Estimated by a model fitted to DFT

formula & theory & remark & work of separation [J/m^2] \\
\hline
P6_3/mmc Ti2InN (0001)/Fd-3m YPt2 (111) interface & ML-estimated r2SCAN+rVV10 & - & 4.91 \\
F-43m LiAlSi (110)/I4/mcm SrS2 (001) interface & ML-estimated r2SCAN+rVV10 & - & 1.93 \\
P4/mmm FePt (101)/Pnma IrSi (011) interface & ML-estimated r2SCAN+rVV10 & - & 3.08 \\
Fm-3m Co (100)/I4/mmm In (001) interface & ML-estimated r2SCAN+rVV10 & - & 2.38 \\
NiAl(110) on Pb-ended PbTiO3(100) (tetragonal perovskite structure) & ML-estimated r2SCAN+rVV10 & this method failed a lab check: a work of adhesion's change between two substrates & 1.1 \\
Nb (110) bonded to ScPO4 (100) (zircon type) & ML-estimated r2SCAN+rVV10 & this method failed a lab check: a work of adhesion's change between two substrates & 1.16 \\
Ir(001) on CaMoO4(001) (scheelite structure) & ML-estimated r2SCAN+rVV10 & this method failed a lab check: a work of adhesion's change between two substrates & 1.18 \\
P4_2/mnm MnF2 (101)/R-3m SrNiF6 (11-20) interface & ML-estimated r2SCAN+rVV10 & - & 0.51 \\
Fm-3m Ag (111)/F-43m InP (100) interface & ML-estimated r2SCAN+rVV10 & this method failed a lab check: work of separation & 1.5 \\
R-3m MoB2(01-12) on C2/m NbTe2(10-1) & ML-estimated r2SCAN+rVV10 & - & 1.39 \\
Pnma Ni3B (011)/P4_2/nmc ZrO2 (001) interface & ML-estimated r2SCAN+rVV10 & this method failed a lab check: work of separation & 1.71 \\
P-3m1 HfS2(0001) on I-42m Cu2HgGeS4(110) & ML-estimated r2SCAN+rVV10 & - & 0.24 \\